Estimates, from a fitted model

Table. ML-estimated volume per atom [Å^3].
CaAs4H22C4O18 is 10.13
VNiP is 11.75
Ta7W5 is 17.05
Hf2FeB2Ir5 is 13.37
BaMg2Ga2N4 is 13.44
Mo3O2Br11 is 28.1
Hf1.3Mo0.7P is 16.28
Cs2TaCuSe4 is 33.6
Ag2ZnBa2F12 is 14.52
ZrC3H8SBr6 is 18.50
P63/mmc EuGa0.3In1.7As2 is 26.7
ZrH5C5Pt3 (P2_1/m, no. 11) is 11.34
YLi6B3S9 is 18.69
PbPtNd2O5 is 14.92
NbHgSe3 is 23.8
Nd2K3B3O9 is 14.03